Neural-network predictions for known or invented materials.

With ML-r²SCAN+rVV10 with HSE06 band edges, we obtain for a body-centered tetragonal In (101) contact on wurtz-kesterite Ag₂ZnSiS₄ (010) (remark: this method failed a lab check) an electron barrier of 1.28 eV.